# Neural-network predictions for known or invented materials (not calculations)

Calculations on (Al₂O₃)₀.₃₀₉(TiO₂)₀.₅₂₉(Y₂O₃)₀.₁₆₂ glass with an ML model of a learned potential yield a density of 4.10 g/cm³. Calculations on amorphous Si43Sr35Ta22 oxide with an ML model of a learned potential yield a density of 4.46 g/cm³. With an ML model of a learned potential, we obtain for Si₈As₂₄Sb₁₁Te₅₇ glass (at.%) a density of 5.30 g/cm³. Calculations on Ga₁₇Si₃₅S₄₈ glass (at.%) with an ML model of a learned potential yield a density of 2.61 g/cm³. Calculations on Si₀.₇₇Y₀.₁₉Al₀.₀₄O₁.₀₄₃N₀.₅₆₁ glass with an ML model of a learned potential yield a density of 3.18 g/cm³. With an ML model of a learned potential, we obtain for (Y₂O₃)₀.₃₈₈(Al₂O₃)₀.₂₆₄(BaO)₀.₃₄₇ glass a density of 4.47 g/cm³. With an ML model of a learned potential, we obtain for amorphous Al49Si40Sr11 oxide a density of 2.76 g/cm³. Calculations on amorphous As76Al24 oxide with an ML model of a learned potential yield a density of 3.30 g/cm³.